compound, symmetry, system, theory, defect formation energy [eV]
Mn2Si4O11, "P-1, No. 2", "neutral Va_O center, O-rich", ML-r2SCAN+U, 2.95